{"formula": "Sc5RhZn4", "sg": "#123", "xc": "ML-r2SCAN", "bulk modulus B [GPa]": 91}